| Crystal | Symmetry | System | Functional | Remark | Result |
|---|---|---|---|---|---|
| C₁₃H₈ClIO₃ | P1̄ | - | ML-r2SCAN+rVV10 | - | predicted bandgap energy 2.75 eV |
| FeCo6Al3 | P21/m | - | ML-r2SCAN meta-GGA | - | plasma frequency 4.68 eV |
| SrSc₂O₄ (strontium scandate) | Pnma | Mn_Sc defect | ML-r2SCAN with HSE06 band edges | further charges may be stable | transition level ε(0/-) measured from the VBM 3.07 eV |
| CoSi₂(111) deposited on SnTe(110) | - | - | ML-r2SCAN+rVV10 | this method failed a lab check | work of interfacial separation 1.01 J/m^2 |
| Ga₂ZnSiAs₄ | I4̄2m | V_As defect | ML-r2SCAN with HSE06 band edges | further charges may be stable | transition level ε(0/-) measured from the VBM 0.82 eV |
| amorphous Si95Ir5 oxynitride with 23% N | - | - | ML-r2SCAN+rVV10 | a learned potential made the glass | elastic modulus (E) 103 GPa |
| amorphous 59HfO₂-28ZrO₂-13SiO₂ (mol%) | - | - | ML-r2SCAN+rVV10 | a learned potential made the glass | density 7.45 g/cm^3 |
| single-layer BiOI in contact with graphite | - | - | ML-r2SCAN+rVV10 with HSE06 band edges | this method failed a lab check | n-type Schottky barrier height -0.15 eV |
| LaGaO₃/Sr₀.₅Ca₀.₅Sn₀.₂₅Ti₀.₇₅O₃ interface, pseudomorphic on CaZrO₃(001) | - | - | an ML model of a dielectric-dependent hybrid + SOC | this method failed a lab check | barrier height for holes going from LaGaO₃ to Sr₀.₅Ca₀.₅Sn₀.₂₅Ti₀.₇₅O₃ 0.02 eV |
| Hg₂P₂O₇·2H₂O | P1̄ | S_O defect | ML-r2SCAN with HSE06 band edges | further charges may be stable | transition level ε(+/0) measured from the VBM 0.88 eV |
| Cu₂SrGe₂O₇ | Pnma | - | ML-HSE06 hybrid DFT | - | electronic contribution to the dielectric constant 3.31 |
| Al0.375Ga0.625As/Al0.125Ga0.875As on GaAs(001) | - | - | ML-HSE06 + SOC | this method failed a lab check | barrier height for holes going from Al₀.₃₇₅Ga₀.₆₂₅As to Al₀.₁₂₅Ga₀.₈₇₅As -0.14 eV |
| single-layer GeS in contact with In(001) | - | - | ML-r2SCAN+rVV10 | - | work per unit area to rigidly separate the interface 0.46 J/m^2 |
| orthorhombic dicalcium germanide(100) | - | from the bulk band edges | ML-HSE06 hybrid DFT | - | ionization potential 2.43 eV |
| CuAsO₃ | C2/m | - | ML-r2SCAN meta-GGA | - | enthalpy of formation -0.99 eV/atom |
| Ir (iridium) | Fm3̄m | isolated Mo impurity | ML-r2SCAN meta-GGA | - | solution energy E_sol (elemental solute reference) -1.18 eV |